MnWN₂ (P6₃/mmc, hexagonal) by ML-r2SCAN -> elastic shear modulus 140 GPa
amorphous Zr43B24Co33 by ML-r2SCAN (remark: a learned potential made the glass) -> density (d) 7.03 g/cm3
Al₃Zn₉Au₅ (P2₁/c, monoclinic) by ML-r2SCAN -> formation energy -0.19 eV/atom
Sn (I4₁/amd, tetragonal), dilute-limit Sb incorporation by ML-r2SCAN -> solution energy relative to the elemental solute 0.15 eV
CsSb4F13 (I-4) by ML-HSE06 -> predicted E_gap 6.18 eV
Sr₅GeP₂ (C2/c, monoclinic) by ML-r2SCAN+rVV10 -> effective mass (holes) 1.05 m_e
NdVO₃(1 1̄ 0) surface (P1̄, triclinic) by ML-r2SCAN+U (remark: 4f levels left out) -> ionization potential (IP) 3.95 eV
amorphous Si42La42B16 oxynitride with 50% N by ML-r2SCAN (remark: a learned potential made the glass) -> DC dielectric constant 16.3